Estimated by a model fitted to DFT

Compound  Functional  Remark  Result
cubic CoAl(110) grown on rhombohedral PdCoO2(0001)  ML-estimated r2SCAN+rVV10  -  work per unit area to separate the interface into two free surfaces 5.1 J m⁻²
rutile RuO2(110) grown on orthorhombic KAs(001)  ML-estimated r2SCAN+rVV10  this method failed a lab check: work of separation  work per unit area to separate the interface into two free surfaces 1.1 J m⁻²
Ta(110)/HfN(001) (rock salt structure) interface  ML-estimated r2SCAN+rVV10  this method has passed no lab check, and failed one on pairs that react  reversible work per unit area to separate the interface into two free surfaces 3.6 J m⁻²
bcc V(110) grown on rhombohedral MoB2(01-12)  ML-estimated r2SCAN+rVV10  -  work per unit area to separate the interface into two free surfaces 5.5 J m⁻²
cubic ScSe(100) grown on cubic ZnSe(110)  ML-estimated r2SCAN+rVV10  this method failed a lab check: work of separation  work per unit area to separate the interface into two free surfaces 0.6 J m⁻²
cementite-type Cr3C(011) grown on cubic LuMg(100)  ML-estimated r2SCAN+rVV10  -  work per unit area to separate the interface into two free surfaces 3.9 J m⁻²
cubic HoTl(110) grown on monoclinic Pd7Se2(001)  ML-estimated r2SCAN+rVV10  -  work per unit area to separate the interface into two free surfaces 3.2 J m⁻²
monoclinic TiO(201) grown on tetragonal HfO2(001)  ML-estimated r2SCAN+rVV10  this method failed a lab check: work of separation  work per unit area to separate the interface into two free surfaces 1.8 J m⁻²